Surrogate-model predictions

crystal & method & remark & work of separation [J/m²] \\
\hline
P2$_{1}$3 rhodium silicide (100)/F$\bar{4}$3m cadmium telluride (100) & ML-estimated r2SCAN+rVV10 & this method failed a lab check: work of separation & 1.03 \\